Provenance: each value below was estimated by a machine-learned model emulating the named method, and none was calculated or measured. Some random noise has been added.

Surrogate r2SCAN meta-GGA relaxed work of separation (impurity left on the energetically preferred surface) for the Ag(111)/TiSi-terminated Ti5Si3(10-11) junction incorporating silicon at an areal density of 13.9 nm^-2 (remark: not checked against measurements): about 1.1 J/m^2.
Note that the surrogate HSE06 hybrid DFT total binding energy (fully separated minus clustered, neutral charge states throughout) for a dopant-vacancy complex of composition NSe3V in germanium is 8.33 eV.
[surrogate HSE06 hybrid DFT] The interstitial-to-cluster binding energy for α-Ge containing a single carbon interstitial attached to the vacancy-centred SiV cluster (remark: all defects neutral) is 5.4 eV.
In the surrogate HSE06 hybrid DFT description of the N(O)–Ta(i) complex in m-hafnia, the association energy (neutral pair from neutral constituents, positive if bound) is about 4.65 eV.
For a complex of a substitutional Sr dopant and interstitial H in silicon (Si), the E_bind (neutral pair from neutral constituents, energy cost of separating the pair) at the surrogate HSE06 hybrid DFT level of theory is 2.5 eV.
In the surrogate r2SCAN meta-GGA description of one scandium atom in an interstitial position where BeAu meets Si(111) (remark: an idealized interface), the dopant segregation energy (best interface site relative to the semiconductor interior, negative if the interface is preferred) is -1.22 eV.
